* 1L PbI₂ contacted by CuZn(110): ML-r2SCAN+rVV10 with HSE06 band edges (remark: this method failed a lab check) n-type barrier height 0.3 eV
* amorphous B₀.₅₃Si₀.₃₇Li₀.₁O₁.₅₈₅: ML-r2SCAN+rVV10 (remark: a learned potential made the glass) Young's modulus E 41 GPa
* orthorhombic GeAl₂O₅ (Pnma, no. 62), (210) surface plane: ML-r2SCAN surface formation energy 1.2 J/m2
* monoclinic Zr₆OsAs₁₁O₄₈ (Cm, no. 8): ML-r2SCAN+rVV10 formation energy per atom -1.9 eV per atom